Estimates, from a fitted model

Columns: ML-estimated Poisson's ratio σ; ML-estimated formation enthalpy per atom [eV per atom]; ML-estimated Debye temperature [K]
HfP$_2$Se$_7$: 0.25, -0.54, 160
Sc$_2$Ge$_2$O$_7$: 0.32, -2.9, 564
AlSc$_3$O: 0.24, -1.6, 531
Cr$_5$Dy$_3$O$_{12}$: 0.28, -3.0, 560
Cu0.015SiNi0.0305C0.9865: 0.19, -0.29, 968
hexagonal AlZr$_4$N$_3$ (P6$_3$/mmc): 0.24, -1.6, 545
H$_{1.94}$K$_{0.06}$O: 0.28, -1.1, 394
rhombohedral La$_2$HfCaO$_6$ (R3c): 0.28, -3.7, 411